MgCd2Te3 (space group Cc) / ML-hybrid DFT (HSE06) / electronic permittivity 6.21
LuTaO4 (space group I41/amd) / ML-hybrid DFT (HSE06) / electronic permittivity 3.66
Cs2AlTi2BO8 (space group I-42d) / ML-DFT (r2SCAN) / electronic permittivity 3.15
GaSnSbO6 (space group P312) / ML-hybrid DFT (HSE06) / electronic permittivity 3.91
Ti3Ni4As4 (space group P-43m) / ML-DFT (r2SCAN) / electronic permittivity by r2SCAN 19.7
BaSn2F6 (space group Pmmn) / ML-hybrid DFT (HSE06) / electronic permittivity 2.84
BaCa2MnH8 (space group I-4) / ML-hybrid DFT (HSE06) / electronic permittivity 4.25
La3CF5 (space group C2/c) / ML-DFT (r2SCAN) / electronic permittivity 3.94